A fitted model's guesses for known or invented materials

ML-r2SCAN+rVV10 with HSE06 band edges run on cubic Na2Te(111) with a hexagonal Ta4AlC3(0001) overlayer (remark: this method failed a lab check) finished: hole barrier = 2.7 eV
ML-r2SCAN+rVV10 with HSE06 band edges run on TiO2(100) [P4_2/mnm] with an orthorhombic CoB(001) overlayer (remark: this method failed a lab check) finished: hole barrier = 2.9 eV
ML-r2SCAN+rVV10 with HSE06 band edges run on cubic LaN(100) with a cubic Al(110) overlayer (remark: this method failed a lab check) finished: hole barrier = 1.2 eV
ML-r2SCAN+rVV10 with HSE06 band edges run on trigonal SnSe2(0001) with a cubic TmAu(110) overlayer (remark: this method failed a lab check; 4f levels left out) finished: hole barrier = 1.0 eV